Machine-learning estimates for real and hypothetical materials (not first-principles results).

ML-HSE06 predicts that CsSmW2O8 [C2/c] (remark: 4f levels left out) has a predicted E<sub>g</sub>^dir of 5.22 eV.